| crystal | space group | method | maximum polar-mode LO frequency ω_LO [cm⁻¹] |
|---|---|---|---|
| BaO3Se | P21/m | ML-r2SCAN | 828 |